Rough figures, taken from calculations and perturbed at random.

For the N_C–Sc_Si pair in 4H-silicon carbide (P6₃mc) (remark: at or just beyond a band edge in HSE06), we find the approximate hybrid DFT (HSE06) charge-state transition level (0/+) referenced to the VBM to be -0.3 eV.
With exchange and correlation described by approximate DFT (r2SCAN), the diffusional activation energy for diffusion of tungsten-site copper via tungsten vacancies in bcc tungsten is 5.7 eV.
The approximate DFT (r2SCAN) prediction for the charge-state transition level (-/+) referenced to the VBM of Ge on Si's site next to interstitial F in diamond cubic Si (Fd-3m) is 0.3 eV.
With approximate PBE0, the charge-state transition level (-/+) referenced to the VBM for the Ga_Zr–Va_O pair in m-zirconium dioxide is about 4.2 eV.
Here the ΔEv (ZrO₂ relative to Sr₃SiO₅) for the monoclinic ZrO₂(11-1)/tetragonal Sr₃SiO₅(101) interface is given by approximate r2SCAN+rVV10 with HSE06 band edges as about -0.30 eV.
Here the unrelaxed work of adhesion for 1L-WS₂ supported on Pt(111) is given by approximate r2SCAN+rVV10 as 1.03 J m⁻².
Here the charge-state transition level (2-/-) under the CBM for the Al_Ge–Al_Ge pair in α-quartz germania is given by approximate hybrid DFT (HSE06) as 2.60 eV.
For reference, the approximate LDA (VASP, on a learned potential's structure) average segregation energy per defect for a Σ7(123) grain boundary in Cu with C at interstitial site 2 is about -1.1 eV.
The approximate DFT (r2SCAN) functional places the segregation energy E_seg from the Si₀.₅Ge₀.₅ interior for interstitial sodium at the interface of Si₀.₅Ge₀.₅ grown on (110)-oriented silicon (1.19×10¹⁴ per cm²) (remark: the alloy is an ordered stand-in) at -0.1 eV.
Applied to the junction between Hg₀.₃₁₂₅Cd₀.₆₈₇₅S₀.₇₅Se₀.₂₅ and MgS₀.₆₂₅Te₀.₃₇₅ (substrate: Zn₀.₁₈₇₅Mg₀.₈₁₂₅Se(001)), approximate HSE06 with spin–orbit coupling gives the ΔEv (Hg₀.₃₁₂₅Cd₀.₆₈₇₅S₀.₇₅Se₀.₂₅ relative to MgS₀.₆₂₅Te₀.₃₇₅) as about -0.47 eV.
For the ΔEv (ZnSiAs₂ relative to GaP) for I-42d ZnSiAs2(110) on F-43m GaP(110), the approximate r2SCAN+rVV10 with HSE06 band edges value is about 0.48 eV.
The predicted ideal work of separation (W_sep) for the cubic SrMg(110)/A15 Nb₃Au(110) interface, using approximate r2SCAN+rVV10, is about 2.5 J m⁻².
Estimated n-SBH change for the As_Si point defect in layer 1 of Si₀.₅Ge₀.₅/a-Ti₀.₅₀(Si,Ge)0.50 interface sample 3 (site 1, coordination environment: 1 Ti, 1 Ge, 2 Si) (approximate HSE06 with spin–orbit coupling): about -0.10 eV.
Within approximate DFT (r2SCAN), the E_seg,min for the Ni impurity in Pt at T = 400 K comes to about -0.48 eV.
Modelling F as an interstitial at the interface of Si0.5Ge0.5 on Ge(001) (1.55×10¹⁴ per cm²) (remark: the alloy is an ordered stand-in) with approximate DFT (r2SCAN), one finds that the energy of an interstitial in bulk Ge relative to the main interface site is 0.3 eV.
